ML-r²SCAN with HSE06 band edges predicts that the Ge (111)–TaPd3 interface (remark: this method failed a lab check) has an n-type SBH of 0.62 eV.
ML-r²SCAN with HSE06 band edges gives ScB2 on 3C-SiC(110) (remark: this method failed a lab check) an n-type SBH of 0.65 eV.
ML-r²SCAN with HSE06 band edges gives the AlGaN2 (0001)–RhGa interface (remark: this method failed a lab check) an n-type SBH of 1.68 eV.
ML-r²SCAN with HSE06 band edges predicts that the InAlP2 (001)–Ta2C interface (remark: this method failed a lab check) has an n-type SBH of 0.94 eV.
ML-r²SCAN with HSE06 band edges predicts that the α-Ga2O3 (0001)–Ta3B4 interface (remark: this method failed a lab check) has an n-type SBH of 0.41 eV.
ML-r²SCAN with HSE06 band edges predicts that the ZnSe (001)–ScRh interface (remark: this method failed a lab check) has an n-type SBH of 0.77 eV.
ML-r²SCAN with HSE06 band edges gives the ZnTe (001)–Ni3Sn4 interface (remark: this method failed a lab check) an n-type SBH of 1.24 eV.
ML-r²SCAN with HSE06 band edges predicts that the InP (100)–LaS interface (remark: this method failed a lab check) has an n-type SBH of 0.32 eV.
ML-r²SCAN with HSE06 band edges gives the SiGe (100)–Mo3Si interface (remark: this method failed a lab check) an n-type SBH of 0.67 eV.
ML-r²SCAN with HSE06 band edges gives the GaN (000-1)–HfGe interface (remark: this method failed a lab check) an n-type SBH of 0.67 eV.
ML-r²SCAN with HSE06 band edges gives the InGaAs2 (001)–Pd5B2 interface (remark: this method failed a lab check) an n-type SBH of 0.04 eV.
ML-r²SCAN with HSE06 band edges gives the 4H-SiC (000-1)–Re interface (remark: this method failed a lab check) an n-type SBH of 1.20 eV.
ML-r²SCAN with HSE06 band edges predicts that the H-terminated diamond (110)–Sc3RuC4 interface (remark: this method failed a lab check) has an n-type SBH of 4.80 eV.
ML-r²SCAN with HSE06 band edges gives LaRh2 on β-Ga2O3(100) (remark: this method failed a lab check) an n-type SBH of 0.19 eV.
ML-r²SCAN with HSE06 band edges gives Mo2C on GaN(000-1) (remark: this method failed a lab check) an n-type SBH of 1.17 eV.
ML-r²SCAN with HSE06 band edges predicts that the AlGaN2 (0001)–Rh2P interface (remark: this method failed a lab check) has an n-type SBH of 1.68 eV.
ML-r²SCAN with HSE06 band edges predicts that the 6H-SiC (000-1)–Cr3Si interface (remark: this method failed a lab check) has an n-type SBH of 1.12 eV.
ML-r²SCAN with HSE06 band edges predicts that the 3C-SiC (100)–PdSi interface (remark: this method failed a lab check) has an n-type SBH of 0.51 eV.
ML-r²SCAN with HSE06 band edges gives the ZnS (001)–HfGa2 interface (remark: this method failed a lab check) an n-type SBH of 1.05 eV.
ML-r²SCAN with HSE06 band edges gives the O-terminated diamond (100)–RhPb2 interface (remark: this method failed a lab check) an n-type SBH of 2.94 eV.
ML-r²SCAN with HSE06 band edges predicts that LuSi on diamond(110) (remark: this method failed a lab check) has an n-type SBH of 4.29 eV.
ML-r²SCAN with HSE06 band edges gives the O-terminated diamond (100)–RuGa interface (remark: this method failed a lab check) an n-type SBH of 3.55 eV.
ML-r²SCAN with HSE06 band edges gives the InAlP2 (110)–Nb3Ge interface (remark: this method failed a lab check) an n-type SBH of 0.98 eV.
ML-r²SCAN with HSE06 band edges predicts that the β-Ga2O3 (100)–HfRh interface (remark: this method failed a lab check) has an n-type SBH of 0.14 eV.